Output of a DFT surrogate (not calculations)

| formula | space group | functional | remark | predicted energy band gap [eV] |
|---|---|---|---|---|
| Ir<sub>2</sub>TbB<sub>2</sub> | Fddd | ML-HSE06 | 4f levels left out | 0.0 |
| Sc$_2$Mg$_2$NiCuBi$_4$ | #160 | ML-HSE06+D3 | - | 0.0 |
| AgSmSe$_2$ | #166 | ML-HSE06 | 4f levels left out | 2.2 |
| Au$_5$Al$_6$O$_{12}$ | #38 | ML-HSE06 | - | 0.0 |
| Ca$_2$SbBr | #166 | ML-G0W0 with spin-orbit coupling | - | 2.0 |
| HfRu$_4$Si$_3$ | #47 | ML-HSE06 | - | 0.0 |
| GaCo2B2Ir | P-1 | ML-HSE06 | - | 0.0 |
| Rb2AgNbS4 | Fddd | an ML model of an optimally tuned hybrid with spin-orbit coupling | - | 4.0 |
| Tl$_2$Na$_3$O$_6$ | #5 | ML-HSE06 | - | 1.4 |
| BaZrS$_3$ | #62 | ML-HSE06 | - | 1.7 |
| BaMgSiSe$_4$ | #40 | ML-HSE06 | - | 3.3 |
| YAuO$_3$ | #57 | ML-GW (G0W0 from r2SCAN) | - | 3.8 |
| ZnSn$_2$Br$_6$ | #62 | ML-DD-RSH-CAM with spin-orbit coupling | - | 4.3 |
| Al3MnFe8 | R3m | ML-HSE06 | - | 0.0 |
| ordered Zn$_{0.8}$Hg$_{0.2}$Te$_{0.5}$S$_{0.5}$ | #82 | ML-HSE06 | - | 1.9 |
| Na$_3$MgNi$_{15}$H$_{30}$ | #119 | ML-HSE06 | - | 0.0 |